Estimated by a model fitted to DFT

Calculations on ZnTe(110) grown on Cu2ZnGeS4(110) with surrogate r2SCAN+rVV10 yield a separation work of 0.66 J m⁻².
With surrogate r2SCAN+rVV10, we obtain for HfTe2(0001) grown on Rb2P3(111) (remark: this method failed a lab check: work of separation) a separation work of 0.46 J m⁻².